{"compound": "2L-CuTe", "method": "ML-r2SCAN+rVV10", "remark": "this method failed a lab check", "separation work [J m⁻²]": 0.344}
{"compound": "Al3 Fe3 Pt8", "space_group": "P63/mmc", "method": "ML-r2SCAN", "remark": "without LO-TO splitting", "highest optical phonon frequency at Γ [cm-1]": 336}
{"compound": "Ca2 Co1 O6 W1", "space_group": "R3", "method": "ML-r2SCAN+U", "remark": "without LO-TO splitting", "highest optical phonon frequency at Γ [cm-1]": 826}
{"compound": "elemental bismuth(110) slab", "space_group": "C2/m", "method": "ML-r2SCAN+rVV10", "WF [eV]": 4.13}
{"compound": "film of Zr5Si3 on Ga2AsP(001)", "method": "ML-r2SCAN", "interfacial energy per unit area (γ_int) [J m⁻²]": 0.05}
{"compound": "Y2SiO5(11-1)/BaMg2P2(10-11) junction", "method": "ML-r2SCAN+rVV10 with HSE06 band edges", "VBO (Y2SiO5 − BaMg2P2) [eV]": -3.44}
{"compound": "β-Al1.5In0.25Ga0.25O3/β-Ga1.25Al0.75O3 interface, (001) orientation, at the in-plane lattice constant of β-Al0.5In0.25Ga1.25O3", "method": "an ML model of a dielectric-dependent hybrid with spin–orbit coupling", "remark": "this method failed a lab check", "VBO (β-Al1.5In0.25Ga0.25O3 − β-Al0.75Ga1.25O3) [eV]": -0.24}
{"compound": "film of Ca5Si3 on AlGaN2(10-10)", "method": "ML-r2SCAN", "interfacial energy per unit area (γ_int) [J m⁻²]": 0.73}